Properties predicted by machine learning for known or invented materials:

Task: estimate the ML-r²SCAN result for paired Mg-on-Te and Te-on-Mg antisites in monoclinic magnesium orthotellurate (Mg₃TeO₆) (No. 14) (charge: 0).
Answer: formation energy of a pair of neighbouring anti-site defects 4.94 eV

Task: estimate the ML-r²SCAN result for paired Ge-on-Zn and Zn-on-Ge antisites in tetragonal Ge4 In3 La4 Zn9 (No. 107) (charge: 0).
Answer: formation energy of a pair of neighbouring anti-site defects 0.13 eV

Q: What does ML-r²SCAN give for paired Mg-on-Si and Si-on-Mg antisites in orthorhombic magnesium metasilicate (MgSiO₃) (No. 62) (charge: 0)?
A: The formation energy of a pair of neighbouring anti-site defects is 1.90 eV.

Q: What does ML-r²SCAN give for paired Mn-on-Ta and Ta-on-Mn antisites in monoclinic manganese tantalate (MnTa₂O₆) (No. 15) (charge: 0)?
A: The formation energy of a pair of neighbouring anti-site defects is 1.54 eV.

Task: estimate the ML-r²SCAN result for paired Ti-on-V and V-on-Ti antisites in rhombohedral Ba2 O23 Ti3 U2 V10 (No. 166) (charge: 0).
Answer: formation energy of a pair of neighbouring anti-site defects 0.24 eV

Task: estimate the ML-r2SCAN+rVV10 result for paired Sb-on-Bi and Bi-on-Sb antisites in rhombohedral Bi1 Sb3 Te6 (No. 166) (charge: 0).
Answer: formation energy of a pair of neighbouring anti-site defects 0.01 eV

Task: estimate the ML-r²SCAN result for paired Cu-on-Cd and Cd-on-Cu antisites in tetragonal Al1 Cd2 Cu1 Se4 (No. 121) (charge: 0).
Answer: formation energy of a pair of neighbouring anti-site defects 0.25 eV

Task: estimate the ML-r²SCAN result for P and Mn on each other's sites in Mn3V3Tc6P8 (Pmc21) (charge: 0).
Answer: formation energy of a pair of neighbouring anti-site defects 2.39 eV

Q: What does ML-r²SCAN give for paired Ti-on-Ga and Ga-on-Ti antisites in hexagonal C1 Ga1 Ti2 (No. 194) (charge: 0)?
A: The formation energy of a pair of neighbouring anti-site defects is 4.24 eV.

Task: estimate the ML-r²SCAN result for paired Sn-on-Ni and Ni-on-Sn antisites in orthorhombic Ni1 Sn2 (No. 64) (charge: 0).
Answer: formation energy of a pair of neighbouring anti-site defects 2.11 eV

Q: What does ML-r²SCAN give for paired V-on-As and As-on-V antisites in monoclinic As1 Bi7 O72 V24 (No. 5) (charge: 0)?
A: The formation energy of a pair of neighbouring anti-site defects is 0.56 eV.

Task: estimate the ML-r²SCAN result for paired Rh-on-Ge and Ge-on-Rh antisites in triclinic Ge2 Rh8 Sb6 Sc1 Sn3 (No. 1) (charge: 0).
Answer: formation energy of a pair of neighbouring anti-site defects 2.42 eV

Task: estimate the ML-r2SCAN+rVV10 result for paired S-on-Ni and Ni-on-S antisites in monoclinic Ni5 S7 (No. 12) (charge: 0).
Answer: formation energy of a pair of neighbouring anti-site defects 2.78 eV

Q: What does ML-r2SCAN+rVV10 give for paired Te-on-Se and Se-on-Te antisites in hexagonal ordered InSe₀.₇₅Te₀.₂₅ (No. 186) (charge: 0)?
A: The formation energy of a pair of neighbouring anti-site defects is -0.04 eV.

Task: estimate the ML-r²SCAN result for Ga and Pt on each other's sites in La3Ga6Pt4Rh2 (C2) (charge: 0).
Answer: formation energy of a pair of neighbouring anti-site defects 0.56 eV

Q: What does ML-r²SCAN give for paired Ga-on-Pd and Pd-on-Ga antisites in tetragonal Ag1 Ga2 Pd2 (No. 129) (charge: 0)?
A: The formation energy of a pair of neighbouring anti-site defects is 0.99 eV.